Machine-learning estimates, not calculations

[ML-estimated r2SCAN+rVV10] cubic MgAl2O4(111) covered by cubic NbRh3(110) (remark: this method failed a lab check: work of separation): work of separation = 2.87 J/m2
[ML-estimated r2SCAN+rVV10] cubic NbIr3(100) covered by orthorhombic PtGe2(010): work of separation = 3.63 J/m2
[ML-estimated r2SCAN+rVV10] tetragonal GdVO4(100) covered by cubic CoAl(110) (remark: this method failed a lab check: work of separation): work of separation = 1.07 J/m2
[ML-estimated r2SCAN+rVV10] CuZn(110) on C40-type TaSi2(0001) (remark: this method has passed no lab check, and failed one on pairs that react): work of separation = 3.13 J/m2
[ML-estimated r2SCAN+rVV10] cubic YPtSb(100) covered by tetragonal Ti5Si4(001) (remark: this method failed a lab check: work of separation): work of separation = 2.83 J/m2
[ML-estimated r2SCAN+rVV10] Fm-3m LaMg3(100) on I4/mmm Ca2ZnN2(001) (remark: this method failed a lab check: work of separation): work of separation = 1.75 J/m2
[ML-estimated r2SCAN+rVV10] Pm-3m MgAu(110) on Cmc21 HfGeTe4(010) (remark: this method failed a lab check: work of separation): work of separation = 0.54 J/m2
[ML-estimated r2SCAN+rVV10] tetragonal BaO2(110) covered by tetragonal SrCu2O2(100): work of separation = 0.83 J/m2